ML estimates for real and hypothetical materials (not calculations):

Crystal & Symmetry & System & Theory & Result \\
\hline
Mn₂Ta₂O₇ & C2/m & 300 K & ML-r²SCAN+U & isotope-pure lattice thermal conductivity (LTC) 2.05 W m⁻¹ K⁻¹ \\
Gd(OH)Se & P2₁/m & 300 K & ML-r2SCAN meta-GGA & isotope-pure lattice thermal conductivity (LTC) 4.0 W m⁻¹ K⁻¹ \\
GeTe₂ (germanium ditelluride) & Fdd2 & temperature: 300 & ML-r2SCAN meta-GGA & direction-averaged phonon thermal conductivity of the isotopically pure crystal at 300 K from the Boltzmann transport equation with r2SCAN 0.312 W m⁻¹ K⁻¹ \\
NaSb₂F₇·H₂O & P2₁/c & 300 K & ML-r2SCAN meta-GGA & isotope-pure lattice thermal conductivity (LTC) 0.77 W m⁻¹ K⁻¹ \\
Li₃ScInN₃ & P1̄ & temperature: 300 & ML-r2SCAN meta-GGA & direction-averaged phonon thermal conductivity of the isotopically pure crystal at 300 K from the Boltzmann transport equation with r2SCAN 4.6 W m⁻¹ K⁻¹ \\
Zn4O3F2 & C2/m & at 300 K & ML-r2SCAN meta-GGA & isotope-pure lattice thermal conductivity (LTC) 5.6 W m⁻¹ K⁻¹ \\
CaSe2ZnP4 & Pc & temperature: 300 & ML-r2SCAN meta-GGA & direction-averaged phonon thermal conductivity of the isotopically pure crystal at 300 K from the Boltzmann transport equation with r2SCAN 1.22 W m⁻¹ K⁻¹ \\
Zr₆Ti₃Ge₂S₂₀ & C2/m & 300 K & ML-r²SCAN+rVV10 & isotope-pure lattice thermal conductivity (LTC) 2.55 W m⁻¹ K⁻¹ \\
Dy₂Ti₃W₃O₁₉ & P3 & temperature: 300 & ML-r2SCAN meta-GGA & direction-averaged phonon thermal conductivity of the isotopically pure crystal at 300 K from the Boltzmann transport equation with r2SCAN 1.68 W m⁻¹ K⁻¹ \\
Li₅ReP₄ & Pmmn & 300 K & ML-r2SCAN meta-GGA & isotope-pure lattice thermal conductivity (LTC) 3.6 W m⁻¹ K⁻¹ \\
Na₅Sc₂₀Ag₁₅Se₁₆S₂₄ & C2/c & 300 K & ML-r2SCAN meta-GGA & isotope-pure lattice thermal conductivity (LTC) 0.82 W m⁻¹ K⁻¹ \\
Ag₂ScLuS₄ & I4̄ & 300 K & ML-r²SCAN+rVV10 & isotope-pure lattice thermal conductivity (LTC) 0.58 W m⁻¹ K⁻¹ \\